Estimates for ideal, clean interfaces

MgSe2(100) with a SnF4(001) overlayer
functional: surrogate r²SCAN+rVV10
work per unit area to separate the interface into two free surfaces: 0.26 J/m²

Im-3m Fe(110) on Pmn21 Cu2ZnSiS4(010)
functional: surrogate r²SCAN+rVV10
remark: this method failed a lab check: work of separation
work per unit area to separate the interface into two free surfaces: 1.38 J/m²

Rh(111) with a MoP(0001) overlayer
functional: surrogate r²SCAN+rVV10
work per unit area to separate the interface into two free surfaces: 5.57 J/m²

SrTiO3(100) with a FeSn(0001) overlayer
functional: surrogate r²SCAN+rVV10
remark: this method failed a lab check: work of separation
work per unit area to separate the interface into two free surfaces: 1.49 J/m²

LaB6(111)/Zr(0001) interface
functional: surrogate r²SCAN+rVV10
remark: this method has passed no lab check, and failed one on pairs that react
reversible work per unit area to separate the interface into two free surfaces: 3.04 J/m²

hexagonal MoS2(0001) with a Sc2C(0001) overlayer
functional: surrogate r²SCAN+rVV10
remark: this method failed a lab check: work of separation
work per unit area to separate the interface into two free surfaces: 2.85 J/m²

Sr2Nb2O7(010) with a CaCl2(110) overlayer
functional: surrogate r²SCAN+rVV10
work per unit area to separate the interface into two free surfaces: 0.32 J/m²

RbI(100) with an YZn(110) overlayer
functional: surrogate r²SCAN+rVV10
remark: this method failed a lab check: work of separation
work per unit area to separate the interface into two free surfaces: 0.53 J/m²

Zn2SnO4(101) [spinel (111)] with a SrTiO3(110) overlayer
functional: surrogate r²SCAN+rVV10
work per unit area to separate the interface into two free surfaces: 1.46 J/m²

P42/mnm TaO2(110) on Pnma PtSi(100)
functional: surrogate r²SCAN+rVV10
work per unit area to separate the interface into two free surfaces: 1.68 J/m²

TiAlN2(001) [rock salt (100)] with a tetragonal MoO2(101) overlayer
functional: surrogate r²SCAN+rVV10
work per unit area to separate the interface into two free surfaces: 2.91 J/m²

RbLuO2(10-14) with a Cu2ZnGeSe4(101) overlayer
functional: surrogate r²SCAN+rVV10
work per unit area to separate the interface into two free surfaces: 0.6 J/m²

Pnma TlAgTe(001) on P63/mmc Na3P(0001)
functional: surrogate r²SCAN+rVV10
work per unit area to separate the interface into two free surfaces: 0.96 J/m²

Lu2SiO5(20-1) with a MgO(100) overlayer
functional: surrogate r²SCAN+rVV10
work per unit area to separate the interface into two free surfaces: 1 J/m²

Co2Si(101) with a HoRh(110) overlayer
functional: surrogate r²SCAN+rVV10
work per unit area to separate the interface into two free surfaces: 3.65 J/m²

Ta5N6(10-10) with a Pd4Se(001) overlayer
functional: surrogate r²SCAN+rVV10
work per unit area to separate the interface into two free surfaces: 3.95 J/m²

As2Te3(001) with a MnIr(110) overlayer
functional: surrogate r²SCAN+rVV10
remark: this method failed a lab check: work of separation
work per unit area to separate the interface into two free surfaces: 2.62 J/m²

RuO2(100) with a Ru7B3(11-20) overlayer
functional: surrogate r²SCAN+rVV10
work per unit area to separate the interface into two free surfaces: 3.38 J/m²

BaO(100) with a TiO(20-1) overlayer
functional: surrogate r²SCAN+rVV10
remark: this method failed a lab check: work of separation
work per unit area to separate the interface into two free surfaces: 1.4 J/m²

CaNb2O4(100) with a Cd(10-11) overlayer
functional: surrogate r²SCAN+rVV10
remark: this method failed a lab check: work of separation
work per unit area to separate the interface into two free surfaces: 1.24 J/m²

Na(110) on TiSi2(001) (C49 structure)
functional: surrogate r²SCAN+rVV10
remark: this method has passed no lab check, and failed one on pairs that react
reversible work per unit area to separate the interface into two free surfaces: 1.03 J/m²

Pt2Si(112) with a Cd(10-10) overlayer
functional: surrogate r²SCAN+rVV10
work per unit area to separate the interface into two free surfaces: 2.37 J/m²

Pnnm CrB4(001) on Fm-3m Li3Sb(111)
functional: surrogate r²SCAN+rVV10
remark: this method failed a lab check: work of separation
work per unit area to separate the interface into two free surfaces: 1.65 J/m²

MnIr(112) with an ErMg(100) overlayer
functional: surrogate r²SCAN+rVV10
work per unit area to separate the interface into two free surfaces: 3.5 J/m²

TlSbTe2(0001) with a Nb3B4(001) overlayer
functional: surrogate r²SCAN+rVV10
remark: this method failed a lab check: work of separation
work per unit area to separate the interface into two free surfaces: 1.02 J/m²

CuInSe2(101) with a Zr2InN(0001) overlayer
functional: surrogate r²SCAN+rVV10
remark: this method failed a lab check: work of separation
work per unit area to separate the interface into two free surfaces: 3.03 J/m²

Zr-ended ZrB2(0001)/NiAl(110) interface
functional: surrogate r²SCAN+rVV10
remark: this method has passed no lab check, and failed one on pairs that react
reversible work per unit area to separate the interface into two free surfaces: 4.08 J/m²

ZnCl2(100) with a NiSb(10-11) overlayer
functional: surrogate r²SCAN+rVV10
remark: this method failed a lab check: work of separation
work per unit area to separate the interface into two free surfaces: 1.11 J/m²

GdSb(100) with a NbIr(110) overlayer
functional: surrogate r²SCAN+rVV10
work per unit area to separate the interface into two free surfaces: 2.84 J/m²

PtSb(10-10) with a Fe3Al(100) overlayer
functional: surrogate r²SCAN+rVV10
work per unit area to separate the interface into two free surfaces: 2.85 J/m²

Pt(111) on B-ended TaB2(0001) (aluminium diboride structure)
functional: surrogate r²SCAN+rVV10
remark: this method has passed no lab check, and failed one on pairs that react
reversible work per unit area to separate the interface into two free surfaces: 3.69 J/m²

P-3m1 PdTe2(0001) on Pm-3m YPt3(100)
functional: surrogate r²SCAN+rVV10
work per unit area to separate the interface into two free surfaces: 2.28 J/m²